Estimates, from a fitted model

For each compound: ML-estimated atomic volume [Å³]; ML-estimated θ_D [kelvin]; ML-estimated melting point T_m [K]; ML-estimated heat conductivity [W/(m K)]; ML-estimated incompressibility [GPa]
AsF<sub>4</sub>H<sub>7</sub>O<sub>2</sub>Te<sub>2</sub> 13.51 202 387 0.96 14.3
GdO<sub>6</sub>PdV 12.24 402 1542 3.93 135
Dy3MnTeS11W 22.9 242 1294 1.15 52
Mn<sub>3</sub>Cu<sub>0.67</sub>Ge<sub>0.33</sub>N<sub>0.86</sub> 11.94 444 1410 9.0 136
Co2As2H2PbO10 11.64 354 1114 1.77 77
ZnH<sub>2</sub>C<sub>4</sub>O<sub>6</sub>N<sub>4</sub> 11.87 330 530 2.33 22.7
Ba<sub>2</sub>CaInO<sub>6</sub> (Fm-3m, #225) 15.50 355 1833 2.64 101
As<sub>2</sub>InO<sub>7</sub>Rb 15.30 333 1355 2.50 55
AlF<sub>6</sub>H<sub>6</sub>O<sub>2</sub>Rb (Pa-3, #205) 10.62 339 520 1.23 24.1
WP1.88S0.12 (C2/m) 14.87 494 1881 10.0 215
CuAgH6Ta5N3O 9.94 353 1224 12.4 150
MgO<sub>7</sub>Se<sub>2</sub>V 13.05 385 1029 1.91 44.1
Fe0.25Ti0.9Zr0.1S2 17.97 398 1510 1.54 74
Mn<sub>3</sub>O<sub>12</sub>Yb 15.79 262 721 2.95 30.6
Cu<sub>1.92</sub>O<sub>0.78</sub>N<sub>0.12</sub>S<sub>0.18</sub> 13.18 249 1233 1.64 98
TiNb5C6 (C2/m) 10.88 807 3433 40.1 292
EuMo<sub>2</sub>NaO<sub>8</sub> 13.95 343 1386 2.98 81
BaNa2Se6Si2 (I4/mcm) 27.4 191 999 0.68 23.2
B<sub>2</sub>PrSi<sub>2</sub> 14.61 528 1881 36.7 126
Fe<sub>2</sub>H<sub>4</sub>Mo<sub>2</sub>O<sub>6</sub>Ta<sub>15</sub> 12.64 341 1917 12.8 244
Ge<sub>2</sub>NaO<sub>6</sub>Ta 13.13 386 1449 2.66 83
Al<sub>0.8</sub>NiSn<sub>0.2</sub> 12.64 401 1665 49.3 149
PI3O 34.7 116 429 0.80 10.1
MnSi3FClO3 17.47 331 936 2.67 32.6
Ni<sub>5</sub>O<sub>18</sub>Te<sub>3</sub>Zn<sub>4</sub> 10.67 474 1691 4.49 170
Fe<sub>3</sub>Ga<sub>4</sub>O<sub>12</sub>Y 10.32 576 1621 4.89 212
GdP12Rh4 15.65 484 1604 7.0 162
Y2(Au2Ge)3 18.87 182 1217 9.2 118
As<sub>4</sub>Mn<sub>5</sub>S 16.71 294 1224 5.7 51
Cs<sub>4</sub>F<sub>12</sub>Ga<sub>2</sub>KNa 17.94 251 1022 1.05 33.1
Na<sub>4</sub>Sr 44.2 146 448 52 7.7
Fe<sub>4</sub>GdMn<sub>3</sub>O<sub>12</sub> 10.26 554 1721 4.25 192